Machine-learning estimates, not calculations

crystal & symmetry & case & functional & result \\
\hline
β-gallia & C2/m & interstitial Na adjacent to Cl replacing O & ML-estimated HSE06 & binding energy of the complex (neutral defects, energy released on pairing) -0.34 eV \\
monoclinic hafnium dioxide & - & Ca replacing Hf adjacent to Ca replacing Hf & ML-HSE06 & binding energy of the complex ($\mathrm{Ca_{Hf}}^{2-}$ + $\mathrm{Ca_{Hf}}^{0}$ ⇌ ($\mathrm{Ca_{Hf}}$-$\mathrm{Ca_{Hf}}$)$^{2-}$, energy released on pairing) 0.86 eV \\